# Surrogate-model predictions for known or invented materials (not calculations)

With ML-r²SCAN, we obtain for monoclinic Cu$_4$Co$_4$In$_3$SbSe$_{12}$ in P2$_1$/c, #14 a hole mass of 1.97 m_e.

With ML-r²SCAN, we obtain for rhombohedral DyY$_3$Li$_4$O$_8$ in R$\bar{3}$m, #166 a hole mass of 2.06 m_e.